Estimates from a network trained on simulations for possibly hypothetical materials (not simulated directly).

| Crystal | Space group | Method | Intrinsic resistivity at 300 K [micro-ohm cm] |
|---|---|---|---|
| V₂FeCo₂ | Cmc2₁ | ML-r2SCAN | 65 |
| ZnCa₂Ga₁₂As | P3̄m1 | ML-r2SCAN | 33.9 |
| Ti₃NiPt₂Bi₃ | P6̄2m | ML-r2SCAN | 116 |
| PdZn | Pm3̄m | ML-r2SCAN | 4.35 |
| Sr₂Ca₂Tm₃ScSe₈ | R3̄m | ML-r2SCAN | 35.9 |
| Sc₈MnCo₃ | R3̄m | ML-r2SCAN | 95 |
| InAu₅ | Cm | ML-r2SCAN | 8.5 |
| NiZn₂Si₂ | C2/m | ML-r2SCAN | 15.7 |
| IrSe₂ (iridium(IV) selenide) | C2/m | ML-PBEsol+SOC | 58 |
| La₂Ga₂Zn | Immm | ML-r2SCAN | 90 |
| Mg9Mn3As4 | I-4m2 | ML-PBEsol | 112 |
| Y₂Ir₄GaSn₃ | P222₁ | ML-r2SCAN | 68 |
| Y2CrSe | R-3m | ML-r2SCAN | 89 |
| CoB (cobalt monoboride) | P6₃/mmc | ML-r2SCAN | 9.3 |
| LaCuSb₂ | P4/nmm | ML-r2SCAN | 30.0 |
| In₈C | Pc | ML-r2SCAN | 32.2 |
| AsSe | Cmcm | ML-PBEsol | 18.9 |
| Mg5Sn3B | P63/mcm | ML-r2SCAN | 42.7 |
| TiSi₇ | Im3̄m | ML-PBEsol+SOC | 35.6 |
| SrMgPd | Pnma | ML-r2SCAN | 14.0 |
| SrPt₃Si | P4mm | ML-r2SCAN | 9.0 |
| Nb₉V₂Cr₄W₉ | P4/mmm | ML-r2SCAN | 8.8 |
| Sc₄Al₆V | P3m1 | ML-r2SCAN | 68 |
| MgCuSn | F4̄3m | ML-PBEsol+SOC | 5.8 |